Surrogate-model predictions

Compound; Space group; Case; Functional; Result
zinc-blende GaAs; F-43m; As at a Ga site next to an As vacancy; ML-HSE06; complex binding energy, As_Ga(0) + v_As(+1) → As_Ga–v_As(+1) 1.67 eV
α-quartz SiO2; -; Se on the O sublattice as a nearest neighbour of As occupying one O site; surrogate HSE06; Fermi-level-dependent binding energy at the valence band's top 0.54 eV
crystalline InGaZnO4, with Ga and Zn ordered in rows; -; complex of the Ga monovacancy and Nb at a site normally held by In at nearest-neighbour separation; ML-HSE06; binding energy evaluated at the valence band's top 0.37 eV
zinc-blende ZnSe; F-43m; Ge substituting for Zn paired with a single Cu atom replacing Zn at nearest-neighbour distance; estimated HSE06; pair binding energy at total charge +1 0.86 eV